NaMnVCl₆ (P3̄1c) by ML-r2SCAN+U => formation energy -1.69 eV per atom
HgZnGeS₄ (I4̄) by ML-r2SCAN+rVV10 => formation energy -0.51 eV per atom